formula & theory & interfacial energy [J/m2] \\
\hline
Si(111) with a CuGa2 overlayer & ML-DFT (r2SCAN) & 0.67 \\
Ge(110) with a Hf3Rh5 overlayer & ML-DFT (r2SCAN) & 0.62 \\
Sc2Sb on AlGaN2(10-10) & ML-DFT (r2SCAN) & -1.00 \\
GaP(110) with a Ti5Ge3 overlayer & ML-DFT (r2SCAN) & 0.25 \\
BP(001) with a LaCu2 overlayer & ML-DFT (r2SCAN) & -0.28 \\
H-terminated diamond(100) with a ScNi2 overlayer & ML-DFT (r2SCAN) & 2.01 \\
ZnO(000-1) with a WSi2 overlayer & ML-DFT (r2SCAN) & -0.21 \\
VB2 on Ge(001) & ML-DFT (r2SCAN) & 1.86 \\
CdZnTe2(110) with a Tb overlayer & ML-DFT (r2SCAN) & -2.11 \\
Si(110) with a Sc5Si3 overlayer, with segregated Sr & ML-DFT (r2SCAN) & 0.55 \\
ZnO(10-10) with an Er3Si5 overlayer & ML-DFT (r2SCAN) & -3.59 \\
GaP(100) with a CoGa overlayer & ML-DFT (r2SCAN) & 0.91 \\
YSi on AlGaN2(0001) & ML-DFT (r2SCAN) & 0.62 \\
β-Ga2O3(100) with a PtGe2 overlayer & ML-DFT (r2SCAN) & 1.48 \\
BP(001) with a Fe overlayer & ML-DFT (r2SCAN) & 3.62 \\
H-terminated diamond(110) with a LaPt2 overlayer & ML-DFT (r2SCAN) & 0.18 \\